Machine-learning estimates, not calculations

We ran surrogate HSE06 on Nb on B's site next to interstitial Ni in BN (space group F-43m) (remark: shallow levels aren't counted) and found that its transition level above valence band (+3/+2) is 1.17 eV.
When substitutional Sc on the Hf site next to the Be interstitial in Hf0.5Zr0.5O2 in hafnia's polar orthorhombic form, with Hf and Zr in alternate (001) planes is calculated with ML-estimated HSE06 (remark: shallow levels aren't counted), the energy of the +2/+1 transition above the valence band top is 0.38 eV.
When the nearest-neighbour configuration of substitutional Se on the N site and the H_i defect in hexagonal GaN is calculated with estimated HSE06 (remark: shallow levels aren't counted), the E(+2/0) − E_VBM is 2.15 eV.
We ran ML-HSE06 on Nb on Al's site next to interstitial Ni in alpha-Al2O3 (space group R-3c) (remark: shallow levels aren't counted) and found that its location of ε(+2/+1) above the valence band edge is 3.73 eV.
When the P_O-Si_Hf complex in polar orthorhombic HfO2 is calculated with ML-estimated HSE06 (remark: shallow levels aren't counted), the thermodynamic +7/+5 level above the valence band is 1.23 eV.
When the nearest-neighbour configuration of the Be_Ga substitutional defect and the Ni interstitial in zinc-blende GaAs (space group F-43m) is calculated with surrogate HSE06 (remark: shallow levels aren't counted), the location of ε(+1/0) above the valence band edge is 0.35 eV.
When Y on the Si site beside Sn in place of one Si atom in α-quartz SiO2 is calculated with ML-estimated HSE06 (remark: shallow levels aren't counted), the energy of the -1/-2 transition above the valence band top is 7.13 eV.
When As on Ge's site next to interstitial Li in α-Ge is calculated with ML-estimated HSE06 (remark: shallow levels aren't counted), the position of the +2/0 level above the VBM is 0.56 eV.
When a complex of phosphorus substituting for sulfur and a tin atom occupying a molybdenum site in molybdenite (MoS2) (space group P63/mmc) is calculated with ML-estimated HSE06 (remark: shallow levels aren't counted), the -2/-3 thermodynamic level (from VBM) is 1.28 eV.
We ran estimated HSE06 on a nearest-neighbor pair of an extra, interstitial H atom and Bi substituting for C in 3C-SiC (remark: shallow levels aren't counted) and found that its ε(+2/0) above the valence band maximum is 1.22 eV.
We ran estimated HSE06 on Fe on the Mg sublattice in the first coordination shell of Se substituting for O in rock-salt MgO (remark: shallow levels aren't counted) and found that its energy of the 0/-1 transition above the valence band top is 5.91 eV.
When P on C's site next to Zn on C's site in C (space group Fd-3m) is calculated with estimated HSE06 (remark: shallow levels aren't counted), the position of the 0/-1 level above the VBM is 2.31 eV.